Estimates for ideal, clean interfaces

Crystal	Functional	Remark	Result
Cr3C2(001)/NiSb2(101)	ML-estimated r2SCAN+rVV10	-	work of separation per unit area 2.7 J/m2
Pm-3n W(111) on I4/mcm Ni2B(110)	ML-estimated r2SCAN+rVV10	-	work of separation per unit area 6.1 J/m2
Mo(110) on V-ended VB2(0001) (aluminium diboride structure)	ML-estimated r2SCAN+rVV10	this method has passed no lab check, and failed one on pairs that react	interface separation energy 6.1 J/m2
PbS(100)/AlN(10-10)	ML-estimated r2SCAN+rVV10	-	work of separation per unit area 1.1 J/m2